These calculated values have been blurred a little, so none is exact

* beta-Ga2O3 (C2/m), Fe on Ga's site next to In on Ga's site: approximate HSE06 (+/0) CTL below the CBM 3.81 eV
* monoclinic HfO₂ (#14), F-Lu pair (Fᵢ–Lu_Hf): approximate HSE06 (remark: the host may rearrange around Lu_Hf–F_i(-1); Lu_Hf–F_i can rearrange into a lower defect) (-/2-) CTL below the CBM 4.77 eV
* zinc-blende GaAs (F-43m), Cu on Ga's site next to Zn on Ga's site: approximate HSE06 (-/2-) CTL below the CBM 0.74 eV
* 4H-SiC (P63mc), Ga on Si's site next to Si on C's site: approximate HSE06 (remark: Ga_Si–Si_C can rearrange into a lower defect) (0/-) CTL below the CBM 1.69 eV